Rough figures, taken from calculations and perturbed at random.

The table lists the approximate HSE06 hybrid DFT binding energy E<sub>b</sub> (N<sub>O</sub><sup>-</sup> + P<sub>Si</sub><sup>3-</sup> -> (N<sub>O</sub>–P<sub>Si</sub>)<sup>4-</sup>, > 0 is attractive) for the (N<sub>O</sub> + P<sub>Si</sub>) complex in hafnon (hafnium(IV) silicate) (remark: N_O–P_Si(-4) has rearranged away from the named sites; some electrons of N_O–P_Si(-4) may be the host's own; some electrons of P_Si(-3) may be the host's own) as about -0.82 eV.
The binding energy E<sub>b</sub> (La<sub>Hf</sub><sup>-</sup> + H<sub>i</sub><sup>+</sup> -> (La<sub>Hf</sub>–H<sub>i</sub>)<sup>0</sup>, > 0 is attractive) for the (La<sub>Hf</sub> + H<sub>i</sub>) complex in baddeleyite-type hafnium dioxide, according to approximate r2SCAN meta-GGA, is about -0.2 eV.
Within the approximate HSE06 hybrid DFT approximation, the binding energy E<sub>b</sub> (Fermi level in the middle of the gap, > 0 is attractive) for Hf on In's site next to Mg on In's site in bixbyite In2O3 (Ia-3) takes the value about 0.7 eV.
With approximate r2SCAN meta-GGA, the binding energy E<sub>b</sub> (Sc<sub>Al</sub><sup>0</sup> + Sc<sub>Al</sub><sup>0</sup> -> (Sc<sub>Al</sub>–Sc<sub>Al</sub>)<sup>0</sup>, > 0 is attractive) for Sc on Al's site next to Sc on Al's site in wurtzite AlN (P63mc) is 0.1 eV.
For the (Mg<sub>Hf</sub> + Li<sub>i</sub>) complex in monoclinic hafnium dioxide, the approximate PBE0 binding energy E<sub>b</sub> (Mg<sub>Hf</sub><sup>2-</sup> + Li<sub>i</sub><sup>+</sup> -> (Mg<sub>Hf</sub>–Li<sub>i</sub>)<sup>-</sup>, > 0 is attractive) is about 1.2 eV.
According to approximate HSE06 hybrid DFT, the binding energy E<sub>b</sub> (Mg<sub>Al</sub><sup>0</sup> + V<sub>Al</sub><sup>2+</sup> -> (Mg<sub>Al</sub>–V<sub>Al</sub>)<sup>2+</sup>, > 0 is attractive) for the (Mg<sub>Al</sub> + V<sub>Al</sub>) complex in rhombohedral lanthanum aluminum oxide (remark: the host may rearrange around Mg_Al–v_Al(+2); the host may rearrange around v_Al(+2); a lower state of v_Al(+2) may be missing) equals about 0.8 eV.
The approximate HSE06 hybrid DFT functional places the binding energy E<sub>b</sub> (Fermi level at the valence band maximum, > 0 is attractive) for the (V<sub>C</sub> + V<sub>C</sub>) complex in zinc-blende carborundum at about -1.5 eV.
Approximate HSE06 hybrid DFT puts the binding energy E<sub>b</sub> (Fermi level at the conduction band minimum, > 0 is attractive) for a vacancy of W next to interstitial H in 2H-WS2 (P63/mmc) (remark: v_W(-3) may not be converged) at 1.40 eV.
At the approximate HSE06 hybrid DFT level, the binding energy E<sub>b</sub> (Fermi level at the conduction band minimum, > 0 is attractive) for the (Al<sub>La</sub> + Y<sub>La</sub>) complex in hexagonal lanthanum(III) oxide (remark: a level of Y_La(-1) may be missing) is about -0.2 eV.
For Y on La's site next to a vacancy of O in hexagonal La2O3 (P-3m1), the binding energy E<sub>b</sub> (Y<sub>La</sub><sup>0</sup> + V<sub>O</sub><sup>2-</sup> -> (Y<sub>La</sub>–V<sub>O</sub>)<sup>2-</sup>, > 0 is attractive) expected from approximate HSE06 hybrid DFT is about 0.0 eV.
Checked the approximate HSE06 hybrid DFT binding energy E<sub>b</sub> (S<sub>C</sub><sup>2+</sup> + Sn<sub>C</sub><sup>0</sup> -> (S<sub>C</sub>–Sn<sub>C</sub>)<sup>2+</sup>, > 0 is attractive) for S on C's site next to Sn on C's site in C (Fd-3m) and got -1.01 eV.
The approximate HSE06 hybrid DFT functional places the binding energy E<sub>b</sub> (B<sub>Si</sub><sup>0</sup> + N<sub>O</sub><sup>+</sup> -> (B<sub>Si</sub>–N<sub>O</sub>)<sup>+</sup>, > 0 is attractive) for the (B<sub>Si</sub> + N<sub>O</sub>) complex in sinoite (disilicon dinitride oxide) at 2.05 eV.
For the (V<sub>O</sub> + V<sub>O</sub>) complex in rhombohedral perovskite lanthanum aluminum oxide, approximate HSE06 hybrid DFT gives the binding energy E<sub>b</sub> (V<sub>O</sub><sup>+</sup> + V<sub>O</sub><sup>+</sup> -> (V<sub>O</sub>–V<sub>O</sub>)<sup>2+</sup>, > 0 is attractive) as about -0.25 eV.
At the approximate r2SCAN meta-GGA level, the binding energy E<sub>b</sub> (Ca<sub>Al</sub><sup>-</sup> + Ge<sub>Al</sub><sup>2-</sup> -> (Ca<sub>Al</sub>–Ge<sub>Al</sub>)<sup>3-</sup>, > 0 is attractive) for the (Ca<sub>Al</sub> + Ge<sub>Al</sub>) complex in corundum (aluminium oxide) (remark: some electrons of Ca_Al–Ge_Al(-3) may be the host's own) is -0.3 eV.
Property: binding energy E<sub>b</sub> (Li<sub>Be</sub><sup>+</sup> + V<sub>Be</sub><sup>+</sup> -> (Li<sub>Be</sub>–V<sub>Be</sub>)<sup>2+</sup>, > 0 is attractive); system: the (Li<sub>Be</sub> + V<sub>Be</sub>) complex in α-beryllium monoxide (remark: Li_Be–v_Be(+2) can rearrange into a lower defect; the host may rearrange around Li_Be–v_Be(+2); Li_Be–v_Be can rearrange into a lower defect); approximate PBE0 value: about 0.4 eV.
In approximate HSE06 hybrid DFT, the binding energy E<sub>b</sub> (F<sub>O</sub><sup>+</sup> + Ti<sub>Ga</sub><sup>+</sup> -> (F<sub>O</sub>–Ti<sub>Ga</sub>)<sup>2+</sup>, > 0 is attractive) associated with the (F<sub>O</sub> + Ti<sub>Ga</sub>) complex in beta-gallia (C2/m) is about -0.15 eV.
With the approximate PBE0 functional, the binding energy E<sub>b</sub> (V<sub>O</sub><sup>0</sup> + H<sub>i</sub><sup>+</sup> -> (V<sub>O</sub>–H<sub>i</sub>)<sup>+</sup>, > 0 is attractive) for the (V<sub>O</sub> + H<sub>i</sub>) complex in wurtzite beryllium monoxide (remark: the atom fills the vacancy) works out to 3.5 eV.
